Properties predicted by machine learning for real and hypothetical materials (not calculations)

With ML-r2SCAN+rVV10 with HSE06 band edges, we obtain for a trigonal La2O3(01-11)/rhombohedral Bi2Te2Se(0001) junction a band offset CBM(film) − CBM(substrate) of 4.09 eV.
With ML-r2SCAN+rVV10 with HSE06 band edges, we obtain for C2/m MnPS3(001) on Pmna PdP2O6(210) a band offset CBM(film) − CBM(substrate) of 0.23 eV.
With ML-r2SCAN+rVV10 with HSE06 band edges, we obtain for a rhombohedral NaBiO3(0001)/trigonal CaSb2O6(10-12) junction a band offset CBM(film) − CBM(substrate) of -1.77 eV.
Calculations on a tetragonal MgF2(101)/kesterite Cu2ZnSnS4(001) junction, coincidence cell 2 with ML-r2SCAN+rVV10 with HSE06 band edges yield a band offset CBM(film) − CBM(substrate) of 2.92 eV.
With ML-r2SCAN+rVV10 with HSE06 band edges, we obtain for an orthorhombic Sb2S3(100)/hexagonal MoSe2(0001) junction a band offset CBM(film) − CBM(substrate) of -0.01 eV.
With ML-r2SCAN+rVV10 with HSE06 band edges, we obtain for Pm-3m KZnF3(100) on Pmn21 Cu2CdSiS4(110) a band offset CBM(film) − CBM(substrate) of 1.19 eV.
Calculations on an antifluorite K2Te(110)/cubic Cu3NbSe4(100) junction with ML-r2SCAN+rVV10 with HSE06 band edges yield a band offset CBM(film) − CBM(substrate) of 1.12 eV.
With ML-r2SCAN+rVV10 with HSE06 band edges, we obtain for a tetragonal LaOF(101)/orthorhombic SnS(100) junction a band offset CBM(film) − CBM(substrate) of 2.61 eV.